Q: What does ML-r²SCAN+rVV10 with HSE06 band edges give for the Nb(110)/rock salt-type MgO(001) interface?
A: The n-type barrier height is 2.60 eV.

Q: What does ML-r²SCAN+rVV10 with HSE06 band edges give for the Pt(001)/fluorite-type BaF2(110) interface?
A: The n-type barrier height is 4.82 eV.

Q: What does ML-r²SCAN+rVV10 with HSE06 band edges give for the Mg(0001)/La-terminated X1 oxyorthosilicate-type La2SiO5(010) interface?
A: The n-type barrier height is 1.48 eV.

Q: What does ML-r²SCAN+rVV10 with HSE06 band edges give for Ta(110) on Ga2O3(11−20) (corundum structure)?
A: The n-type barrier height is 0.28 eV.

Q: What does ML-r²SCAN+rVV10 with HSE06 band edges give for the Cu(111)/zircon-type HfSiO4(101) interface?
A: The n-type barrier height is 3.84 eV.

Task: estimate the ML-r²SCAN+rVV10 with HSE06 band edges result for TiN(001) on ZrSiO4(100) (zircon structure).
Answer: n-type barrier height 1.19 eV

Task: estimate the ML-r²SCAN+rVV10 with HSE06 band edges result for the Pt3Sn(111)/ZrO2(100) (polar orthorhombic hafnia type) interface.
Answer: n-type barrier height 1.85 eV

Q: What does ML-r²SCAN+rVV10 with HSE06 band edges give for the Cu(111)/rock salt-type ScN(001) interface?
A: The n-type barrier height is -0.17 eV.